Output of a DFT surrogate for materials that may not exist:

compound	symmetry	case	theory	remark	result
B1 Cs2 Ga1 Te5	No. 26	-	ML-DFT-HSE06	-	electronic permittivity 5.87
(101)-oriented Ca3 Co1 N3 surface	No. 63	from the bulk band edges	ML-DFT-HSE06	-	ionization energy 3.39 eV
Cr1 Cs2 I4	No. 139	-	ML-r²SCAN+U+rVV10	-	shear modulus 7.2 GPa
Ir1 Nb4 Ti4	No. 6	-	ML-DFT-r2SCAN	-	bulk modulus 159 GPa
Ca3 Ge4 Rh4	No. 217	-	ML-DFT-r2SCAN	-	bulk modulus 112 GPa
film of rock-salt NaH(100) on orthorhombic Ta3N5(110)	-	-	ML-r²SCAN+rVV10	this method failed a lab check	work of separation 0.97 J/m²
ScAl3	I4/mmm	-	ML-DFT-r2SCAN	-	estimated band gap 0.00 eV
Ni2 Rb1 S4 V1	No. 40	missing Rb atom (Va_Rb), optimal growth conditions for forming the defect	ML-r²SCAN with HSE06 band edges	further charges may be stable	formation energy with Fermi level in mid gap 0.44 eV
a-Ti0.7Nb0.3O2.15 deposited on GaSb	-	-	ML-r²SCAN with hybrid band edges	a learned potential made the glass; this method failed a lab check	electron barrier 0.76 eV
AlPb/a-HfO2 gate stack	-	-	ML-DFT-r2SCAN	a learned potential made the glass	unrelaxed work of separation 1.13 J/m²
LaVSe4	P-1	-	ML-r²SCAN+rVV10	-	hole mass 1.41 m_e
Fe1 O1 Sb1 Sr1	No. 11	-	ML-DFT-r2SCAN	-	formation energy -1.41 eV per atom
(001)-oriented C4 Mn1 Ta4 surface	No. 87	-	ML-DFT-r2SCAN	-	adsorption energy of CO by r2SCAN -1.99 eV
Cd3 Te4 Zn1	No. 160	-	ML-DFT-r2SCAN	-	mean lattice thermal conductivity with one isotope of each element at 300 K by the Boltzmann equation in r2SCAN 4.3 W/(m K)
amorphous Y48Hf46Si6 oxynitride with 41% N	-	-	ML-r²SCAN+rVV10	a learned potential made the glass	Young's modulus 129 GPa
Cu1 S3 Sr2	No. 71	single Cu ↔ Sr site swap, charge: 0	ML-DFT-r2SCAN	-	energy to exchange two nearby atoms 2.60 eV
ZnO	Fm-3m	interstitial Li	an ML model of the study of a defect (r²SCAN, against HSE06's band edges)	further charges may be stable	defect's formation energy in mid-gap, under the growth that favours it 1.29 eV
Mg	No. 141	Fe at infinite dilution	ML-DFT-r2SCAN	-	heat of solution from its element 0.94 eV
YAgGe	P4/nmm	(001) surface	ML-DFT-r2SCAN	-	work function 3.32 eV
Mo1 O5 Zn2	No. 11	O self-interstitial (O_i)	ML-r²SCAN with HSE06 band edges	further charges may be stable	transition level above valence band (+1/0) 1.02 eV
monolayer GeS on Al(111)	-	-	ML-r²SCAN+rVV10 with HSE06 band edges	this method failed a lab check	electron barrier 0.90 eV
Nb2 Sn1 Te4	No. 14	-	ML-DFT-HSE06	-	estimated band gap 0.07 eV
As2 Be1 Ge1	No. 122	temperature: 300	ML-DFT-r2SCAN	-	mean lattice thermal conductivity with one isotope of each element at 300 K by the Boltzmann equation in r2SCAN 55 W/(m K)
amorphous Lu93Hf7 oxide	-	-	ML-DFT-r2SCAN	a learned potential made the glass	static dielectric constant 15.6